Estimates, from a fitted model

ML-estimated photoelectric work function [electron volts]:
Cs2I3 = 3.67
Lu0.1Er0.9 (P63/mmc) = 3.19
TiCu2 = 4.66
NaCuS2 = 4.70
orthorhombic SrAg2SiSe4 (I222, No. 23) = 5.24
Zr0.74Cd0.26O2 = 4.84
LaTe2.9S0.1 = 4.69
NiSr = 2.47